Estimates for ideal, clean interfaces

Task: estimate the estimated r²SCAN+rVV10 result for C2/m CuAl(11-2) covered by P-6m2 MoP(0001).
Answer: work of separation W_sep 4.07 J/m2

Q: What does estimated r²SCAN+rVV10 give for Pnma PtSi(011) on Fm-3m CaO(100) (remark: this method failed a lab check: work of separation)?
A: The work of separation W_sep is 1.53 J/m2.

Q: What does estimated r²SCAN+rVV10 give for P6_3/m Sr3GaN3(0001) covered by P-3m1 AgScSe2(0001)?
A: The work of separation W_sep is 1.46 J/m2.

Q: What does estimated r²SCAN+rVV10 give for Fd-3m NdPt2(110) covered by Pm-3m YZn(100)?
A: The work of separation W_sep is 3.53 J/m2.

Task: estimate the estimated r²SCAN+rVV10 result for Pnnm OsP2(101) covered by Fm-3m LiF(100).
Answer: work of separation W_sep 0.28 J/m2

Q: What does estimated r²SCAN+rVV10 give for R-3m Sb(01-15) covered by Fm-3m Ni(111)?
A: The work of separation W_sep is 2.09 J/m2.

Task: estimate the estimated r²SCAN+rVV10 result for Pnnm OsSb2(010) on I41/amd HfSiO4(100).
Answer: work of separation W_sep 0.65 J/m2

Q: What does estimated r²SCAN+rVV10 give for Pm-3m Ni3Si(100) on Pbca ZnSb(100) (remark: this method failed a lab check: work of separation)?
A: The work of separation W_sep is 3.11 J/m2.

Q: What does estimated r²SCAN+rVV10 give for R-3m RbNdS2(10-14) covered by P6_3/mmc Hf(0001) (remark: this method failed a lab check: work of separation)?
A: The work of separation W_sep is 1.24 J/m2.

Q: What does estimated r²SCAN+rVV10 give for I-42d CdSnAs2(110) covered by Im-3m Na(100) (remark: this method failed a lab check: work of separation)?
A: The work of separation W_sep is 1.25 J/m2.

Q: What does estimated r²SCAN+rVV10 give for Pnma AlO2H(100) covered by P4_2/mnm TiO2(110)?
A: The work of separation W_sep is 0.36 J/m2.

Task: estimate the estimated r²SCAN+rVV10 result for R-3m Sb2Te2Se(0001) covered by I-42d AgAlTe2(110).
Answer: work of separation W_sep 0.21 J/m2